Compound  Symmetry  Theory  L* (CIELAB colour)
SrCaMg4Hg12  Immm, No. 71  ML-r²SCAN  87.7
Sc3Ir  Pnma  ML-r²SCAN  75.0
Sr12Ca16Sn3Au9  P4/nmm  ML-r²SCAN  81.3
Ge2Pd6As3  P-62m, No. 189  ML-r²SCAN  80.8
Pt7Ga2Ge  P4/nmm, No. 129  ML-r²SCAN  83.0
Dy2Ni4InGe3  Ama2, No. 40  ML-r²SCAN  74.0
Hf2PtGa3  Fmmm  ML-r²SCAN  76.6
Ca2NiSi3  P6/mmm, No. 191  ML-r²SCAN  68.4
BaSrMg2  Fm-3m, No. 225  ML-r²SCAN  79.2
Ba4Zr6Ru2Rh2N9  P-3m1, No. 164  ML-r²SCAN  70.4
Zn5Fe5Co2  R-3m, No. 166  ML-r²SCAN  79.0
Zr2Zn3Ga4  Cmce  ML-r²SCAN  78.1
Y10Mn2Ge3P6  C2221, No. 20  ML-r²SCAN  68.0
Ca2Y3Zr6Al23Au4  Fmmm, No. 69  ML-r²SCAN  79.3
CaMg3Al3PRh4  Pm, No. 6  ML-r²SCAN  76.6
BaPd2InSi  P4/nmm, No. 129  ML-r²SCAN  82.8
YIn2MgZn4  R-3m, No. 166  ML-r²SCAN  86.8
Mg3NiRh2  Cmmm, No. 65  ML-r²SCAN  81.7
Pd3BeGa2  P-3m1, No. 164  ML-r²SCAN  78.2
Ba8Sn2Ge  C2/m, No. 12  ML-r²SCAN  72.9
Zn3Ni8IrPd2Au4  F-43m  ML-r²SCAN  82.4
Mg9Fe5Ge8  Immm  ML-r²SCAN  76.0
MgNiPtSnP  P4/nmm, No. 129  ML-r²SCAN  75.2
Ba2Mg18Ti2SiRh9  R-3m, No. 166  ML-r²SCAN  79.6
Sr2Ru3B5  C2  ML-r²SCAN  70.3
Ti2SbS4  C2/m, No. 12  ML-r²SCAN  67.8
Au4ZnIn  F-43m  ML-r²SCAN  85.3
BaRuGe2  I4/mmm, No. 139  ML-r²SCAN  74.8
La4AgGa12  Im-3m, No. 229  ML-r²SCAN  87.0
LaFe3As  P-1, No. 2  ML-r²SCAN  76.2
Mg3In4Ni3Ge8  P-3m1, No. 164  ML-r²SCAN  83.9
ZrTi5C6  C2/m, No. 12  ML-r²SCAN  73.4